Learned estimates of DFT results for known or invented materials (not first-principles results):

PbF₂ (space group P2₁2₁2₁, No. 19) / ML-r2SCAN / hole mass 3 m_e
Sr3ScBO12 (space group P21) / ML-r2SCAN / hole mass 7 m_e
Rb₃GdBr₆ (space group C2, No. 5) / ML-r2SCAN+rVV10 / hole mass 8 m_e
C₂₀H₁₂MnN₂O₄ (space group C2/c, No. 15) / ML-r2SCAN+rVV10 / hole mass 19 m_e